MgZnSi in P2₁/m by ML-r2SCAN meta-GGA => predicted band gap 0.00 eV